Neural-network predictions for real and hypothetical materials.

Formula, Symmetry, Case, Theory, Remark, Result
RuCd2Cl6, No. 58, H interstitial (H_{i}), "an ML model of the study of a defect (r²SCAN+rVV10, against HSE06's band edges)", further charges may be stable, ΔEf of the defect at midgap under optimal growth conditions for its formation 1.88 eV
MgSi2TeSe6, No. 160, "Rh-for-Se substitution (Rh_{Se}), at the chemical potential limit most favorable to the defect", ML-r²SCAN with HSE06 band edges, further charges may be stable, defect formation energy E^f for a mid-gap Fermi level 2.30 eV
InGeSe, No. 166, "H-for-Se substitution (H_{Se}), at the chemical potential limit most favorable to the defect", ML-r²SCAN+rVV10 with HSE06 band edges, further charges may be stable, defect formation energy E^f for a mid-gap Fermi level 1.61 eV
SnSb2O6, C2/c, "Sn on Sb's site, in the growth that favours it most", ML-r²SCAN with HSE06 band edges, further charges may be stable, defect formation energy E^f for a mid-gap Fermi level 0.94 eV
TaSr2As3, No. 15, "As vacancy (V_{As}), at the chemical potential limit most favorable to the defect", ML-r²SCAN with HSE06 band edges, further charges may be stable, defect formation energy E^f for a mid-gap Fermi level 1.33 eV
Ga2SrO4, No. 14, "Cl-for-O substitution (Cl_{O}), at the chemical potential limit most favorable to the defect", ML-r²SCAN with HSE06 band edges, further charges may be stable, defect formation energy E^f for a mid-gap Fermi level 0.70 eV
GeSiS3, No. 14, "As-for-Ge substitution (As_{Ge}), at the chemical potential limit most favorable to the defect", ML-r²SCAN+rVV10 with HSE06 band edges, further charges may be stable, defect formation energy E^f for a mid-gap Fermi level 1.19 eV
dolomite-type BaSnB2O6, -, "Ba antisite on the Sn site (Ba_{Sn}), at the chemical potential limit most favorable to the defect", ML-r²SCAN with HSE06 band edges, further charges may be stable, defect formation energy E^f for a mid-gap Fermi level 3.75 eV
Pu2LaCs3S6, No. 12, "La antisite on the Pu site (La_{Pu}), at the chemical potential limit most favorable to the defect", ML-r²SCAN+rVV10 with HSE06 band edges, further charges may be stable, defect formation energy E^f for a mid-gap Fermi level 0.16 eV
Sr3SiO5, No. 130, "O vacancy (V_{O}), at the chemical potential limit most favorable to the defect", ML-r²SCAN with HSE06 band edges, further charges may be stable, defect formation energy E^f for a mid-gap Fermi level -0.20 eV
TiCaN2, No. 166, "Mn-for-Ca substitution (Mn_{Ca}), at the chemical potential limit most favorable to the defect", ML-r²SCAN with HSE06 band edges, further charges may be stable, defect formation energy E^f for a mid-gap Fermi level -0.03 eV
Ba4In6O13, Iba2, interstitial Si, "an ML model of the study of a defect (r²SCAN, against HSE06's band edges)", further charges may be stable, ΔEf of the defect at midgap under optimal growth conditions for its formation 1.14 eV
Ga5Bi3O12, No. 230, Si interstitial (Si_{i}), "an ML model of the study of a defect (r²SCAN, against HSE06's band edges, with one trapped carrier's self-interaction removed)", further charges may be stable, ΔEf of the defect at midgap under optimal growth conditions for its formation 5.27 eV
ordered Mg0.5Zn0.5O, No. 156, Au interstitial (Au_{i}), "an ML model of the study of a defect (r²SCAN, against HSE06's band edges, with one trapped carrier's self-interaction removed)", further charges may be stable, ΔEf of the defect at midgap under optimal growth conditions for its formation 3.81 eV
Cd2Si2SbAs3, C2, "As vacancy, in the growth that favours it most", ML-r²SCAN with HSE06 band edges, further charges may be stable, defect formation energy E^f for a mid-gap Fermi level 1.94 eV
Cu2GeTeS2, Imm2, Mg on Cu's site, "an ML model of the study of a defect (r²SCAN, against HSE06's band edges)", further charges may be stable, ΔEf of the defect at midgap under optimal growth conditions for its formation 0.77 eV
KS2O3, No. 9, "N-for-O substitution (N_{O}), at the chemical potential limit most favorable to the defect", ML-r²SCAN with HSE06 band edges, further charges may be stable, defect formation energy E^f for a mid-gap Fermi level 3.42 eV
CdHoLiP2, No. 156, "C-for-P substitution (C_{P}), at the chemical potential limit most favorable to the defect", ML-r²SCAN+rVV10 with HSE06 band edges, further charges may be stable, defect formation energy E^f for a mid-gap Fermi level 2.16 eV
RhAs2, No. 14, "Si-for-As substitution (Si_{As}), at the chemical potential limit most favorable to the defect", ML-r²SCAN with HSE06 band edges, further charges may be stable, defect formation energy E^f for a mid-gap Fermi level 0.52 eV
ordered Ti0.5Zr0.5O2, No. 8, "Ti antisite on the Zr site (Ti_{Zr}), at the chemical potential limit most favorable to the defect", ML-r²SCAN with HSE06 band edges, further charges may be stable, defect formation energy E^f for a mid-gap Fermi level 0.21 eV
ZnCd2S3, No. 44, Cl-for-S substitution (Cl_{S}), "an ML model of the study of a defect (r²SCAN, against HSE06's band edges, with one trapped carrier's self-interaction removed)", further charges may be stable, ΔEf of the defect at midgap under optimal growth conditions for its formation -0.13 eV
HfY2BaO6, No. 146, "Tb-for-Hf substitution (Tb_{Hf}), at the chemical potential limit most favorable to the defect", ML-r²SCAN with HSE06 band edges, further charges may be stable, defect formation energy E^f for a mid-gap Fermi level -0.33 eV
PdS, No. 84, Ag interstitial (Ag_{i}), "an ML model of the study of a defect (r²SCAN, against HSE06's band edges)", further charges may be stable, ΔEf of the defect at midgap under optimal growth conditions for its formation 0.98 eV
ordered CdSe0.75S0.25, No. 31, Ga interstitial (Ga_{i}), "an ML model of the study of a defect (r²SCAN, against HSE06's band edges, with one trapped carrier's self-interaction removed)", further charges may be stable, ΔEf of the defect at midgap under optimal growth conditions for its formation 0.96 eV
AlLaSe2, No. 6, "La antisite on the Se site (La_{Se}), at the chemical potential limit most favorable to the defect", ML-r²SCAN with HSE06 band edges, further charges may be stable, defect formation energy E^f for a mid-gap Fermi level 3.73 eV
wurtz-stannite GaCd2AgS4, -, "Li-for-Cd substitution (Li_{Cd}), at the chemical potential limit most favorable to the defect", ML-r²SCAN with HSE06 band edges, further charges may be stable, defect formation energy E^f for a mid-gap Fermi level 0.24 eV
ordered W0.5Mo0.5O3, No. 38, "Ge interstitial (Ge_{i}), at the chemical potential limit most favorable to the defect", ML-r²SCAN with HSE06 band edges, further charges may be stable, defect formation energy E^f for a mid-gap Fermi level -1.60 eV
SnMgAg2Se4, No. 4, "Sn antisite on the Mg site (Sn_{Mg}), at the chemical potential limit most favorable to the defect", ML-r²SCAN with HSE06 band edges, further charges may be stable, defect formation energy E^f for a mid-gap Fermi level 0.73 eV
SrGa2SiO6, P21/c, Mn on Ga's site, "an ML model of the study of a defect (r²SCAN, against HSE06's band edges, with one trapped carrier's self-interaction removed)", further charges may be stable, ΔEf of the defect at midgap under optimal growth conditions for its formation 0.68 eV
TiSnO4, I41md, "Nd on Sn's site, in the growth that favours it most", ML-r²SCAN with HSE06 band edges, further charges may be stable, defect formation energy E^f for a mid-gap Fermi level 2.21 eV
Sn2Zn2Sb3P, No. 5, "interstitial Sn (Sn_{i}), at the chemical potential limit most favorable to the defect", ML-r²SCAN+rVV10 with HSE06 band edges, further charges may be stable, defect formation energy E^f for a mid-gap Fermi level 2.46 eV
NbLi3Se4, No. 215, "interstitial Li (Li_{i}), at the chemical potential limit most favorable to the defect", ML-r²SCAN with HSE06 band edges, further charges may be stable, defect formation energy E^f for a mid-gap Fermi level 0.24 eV